ML estimates (not first-principles results)

formula, space group, method, result
Mg2PdPtSe4O12, Pnnm, ML-DFT-r2SCAN, electronic contribution to the dielectric constant 3.89
triclinic Sr4Zr3IrF24, P1, ML-DFT-HSE06, electronic contribution to the dielectric constant 2.32
hexagonal RaSr25P2O34, P6_3mc, ML-DFT-r2SCAN, r2SCAN electronic dielectric constant 3.26
Sr2GeO4, P-3m1, ML-DFT-r2SCAN, electronic contribution to the dielectric constant 3.05
monoclinic Ba2Gd2Ge4O13, C2/c, ML-DFT-HSE06, electronic contribution to the dielectric constant 3.19
rhombohedral ZnInNS, R3m, ML-HSEsol, electronic contribution to the dielectric constant 6.10
Ca3YAl3In2Ga6O21, P21, ML-DFT-r2SCAN, r2SCAN electronic dielectric constant 3.48
triclinic ScSiF6, P-1, ML-r²SCAN+U and HSE06, electronic contribution to the dielectric constant 2.06
rhombohedral K2Sr3Ca3Ru2O12, R-3c, ML-DFT-HSE06, electronic contribution to the dielectric constant 4.06
orthorhombic SrSn2O5, Cmcm, ML-DFT-r2SCAN, electronic contribution to the dielectric constant 3.69
orthorhombic Cd3InAsTe2S, Pmm2, ML-DFT-r2SCAN, r2SCAN electronic dielectric constant 8.3
monoclinic Ba6Y2Sc2Te9S3, C2/m, ML-DFT-HSE06, electronic contribution to the dielectric constant 6.45
monoclinic Cu2GeTe3, Cc, ML-DFT-r2SCAN, electronic contribution to the dielectric constant 20.0
monoclinic SrPb3Sn2Se6, C2/m, ML-DFT-HSE06, electronic contribution to the dielectric constant 15.0
orthorhombic Y3ScSi4O14, P2_12_12_1, ML-DFT-HSE06, electronic contribution to the dielectric constant 3.09
monoclinic Rb3Th3PoB9O23, Cm, ML-DFT-HSE06, electronic contribution to the dielectric constant 2.94
monoclinic CdAl2SnN4, Pc, ML-r²SCAN+U+rVV10 and HSE06, electronic contribution to the dielectric constant 5.10
monoclinic AlSO4·H2O, C2/c, ML-r²SCAN+U and HSE06, electronic contribution to the dielectric constant 2.48
GaTiTaO6, P42nm, ML-DFT-HSE06, electronic contribution to the dielectric constant 4.95
AuCN, P6mm, ML-DFT-r2SCAN, electronic contribution to the dielectric constant 6.20
orthorhombic BaPdO2, Cmcm, ML-DFT-HSE06, electronic contribution to the dielectric constant 4.37
tetragonal Zn2SiS4, I-42d, ML-DFT-r2SCAN, r2SCAN electronic dielectric constant 5.30
orthorhombic SrMg4In2SnN6, Cmc2_1, ML-DFT-r2SCAN, r2SCAN electronic dielectric constant 6.74
Si18S35, P1, ML-DFT-HSE06, electronic contribution to the dielectric constant 4.55
monoclinic Zr2CO2, C2/m, ML-DFT-HSE06, electronic contribution to the dielectric constant 7.79
monoclinic Ca3PbSe4, P2_1/c, ML-DFT-r2SCAN, r2SCAN electronic dielectric constant 6.60
LiRhPbCO6, P2/m, ML-DFT-r2SCAN, r2SCAN electronic dielectric constant 5.76
tetragonal Co5Bi6Ir4O20, P4/ncc, ML-r²SCANh, electronic contribution to the dielectric constant 6.93
monoclinic Mg5CdO6, C2/m, ML-PBE0, electronic contribution to the dielectric constant 3.25
orthorhombic SrPdPt2O6, Cmmm, ML-DFT-HSE06, electronic contribution to the dielectric constant 7.17
monoclinic Li2MgSiO4, Pc, ML-DFT-r2SCAN, r2SCAN electronic dielectric constant 2.57
trigonal Si3As7W2S8, P312, ML-DFT-r2SCAN, r2SCAN electronic dielectric constant 7.42